Estimates, from a fitted model

For each compound: ML-estimated static dielectric constant; ML-estimated enthalpy of formation ΔH_f [eV atom⁻¹]; ML-estimated bulk modulus [gigapascals]; ML-estimated band-gap energy [electronvolts]; ML-estimated melting temperature T_m [kelvin]
MnO19RuSr5Ta4 = 28.8 -3.00 136 1.89 1900
InO8RbSe3 = 9.7 -1.31 26.6 4.49 950
La9O21PrY4 = 19.1 -3.78 127 5.25 2400
CsNdO7Ta2 = 46.1 -3.18 91 3.86 1900
ClLi4O12P3Zn3 = 6.3 -2.45 69 6.07 1300
Cr2Ga2K4O15Zn4 = 7.7 -1.97 48.1 2.79 1200
BaW0.86Mo0.14O4 = 9.5 -2.78 58 4.39 1700
rhombohedral Mg3O6Se [R3, #146] = 8.7 -2.30 133 4.69 1700
Ge0.04Si0.96 = 11.7 -0.05 93 1.07 1500
TlCl0.92Br0.08 = 38.5 -1.05 22.9 3.22 670
LaLiMoO8W = 11.9 -2.60 80 3.83 1400
CoReMoO6 [P21212] = 16.1 -1.69 140 1.19 1400
Al0.59Ga0.41CuO2 = 9.0 -2.03 190 2.93 1800
Al5CoO10Sm = 10.6 -3.28 198 3.74 2000
O4PbRu = 35.1 -1.11 120 0.42 1200
NaNdO3Zn = 17.8 -2.59 104 3.90 1600